# Properties predicted by machine learning for real and hypothetical materials

With ML-r2SCAN+U, we obtain for CaSbAsO6 [Pm] a valence-band hole effective mass of 5.5 m_e. With ML-r2SCAN+rVV10, we obtain for melt-quenched amorphous Si20.9B5.2Ti5.2Al3.5O65.2 (remark: a learned potential made the glass) a mass density ρ_m of 2.36 g/cm3. With ML-r2SCAN+rVV10, we obtain for MgSc2Se4 (magnesium scandium selenide) [Cmcm] (remark: without LO-TO splitting) a highest optical phonon frequency at Γ of 323 1/cm. With ML-DFT-r2SCAN, we obtain for AlTl on an amorphous ZrO2 substrate, with 2 O/nm² at the interface (remark: a learned potential made the glass) a W_sep (unrelaxed) of 2.21 J/m2. Calculations on the junction between Al0.5In0.5As and Al0.625In0.375As on a (001) GaAs substrate with ML-HSE06 with spin–orbit coupling (remark: this method failed a lab check) yield a valence band offset of the first layer with respect to the second layer of 0.07 eV. Calculations on the (1 0 0) face of GaCu2Gd [Fm-3m] with ML-DFT-r2SCAN yield a surface energy γ of 1.29 J/m2. With ML-DFT-HSE06, we obtain for C replacing O (C_O) in ErBO3 (erbium borate) [R-3c] (remark: further charges may be stable; 4f levels left out) a (+/0) charge transition level above the VBM of 2.89 eV. Calculations on amorphous Mo49Hf37Ta14 oxide with ML-r2SCAN with HSE06's shift (remark: a learned potential made the glass; this method failed a lab check) yield a predicted optical gap E_opt from Tauc extrapolation of 4.07 eV. With ML-DFT-r2SCAN, we obtain for the (10-10) face of FeLaGe2O7 [P3121] an E_vac − E_VBM of 6.41 eV. With ML-r2SCAN+D3, we obtain for melt-quenched amorphous germanium-silicon-tellurium-selenium (26 at.% Ge, 9 at.% Si, 24 at.% Te and 41 at.% Se) (remark: a learned potential made the glass) an energy of formation per atom of -0.14 eV/atom. With ML-DFT-r2SCAN, we obtain for the (1 1 0) face of CdHgTe2 [Pbcn] an E_vac − E_VBM of 5.50 eV. With ML-r2SCAN with HSE06's shift, we obtain for melt-quenched amorphous Si21Hf7.2Y6.2O65.6 (remark: a learned potential made the glass; this method failed a lab check) a predicted optical gap E_opt from Tauc extrapolation of 6.26 eV. With ML-r2SCAN+rVV10, we obtain for double-layer MgCl2 (remark: this method failed a lab check) a reversible work of separation per unit interface area of 0.168 J/m2. With ML-r2SCAN+rVV10 with HSE06 band edges, we obtain for the Fm-3m Na2O(110)/P21/c TaON(100) interface a valence band offset of the film with respect to the substrate of 0.20 eV. Calculations on Mo(110) on top of GaN(10−10) with ML-r2SCAN+rVV10 with HSE06 band edges yield a barrier height Φ_Bn of 1.13 eV. Calculations on La4Pd3Au5 [Pm] with ML-DFT-r2SCAN yield a shear modulus of elasticity of 22.2 GPa.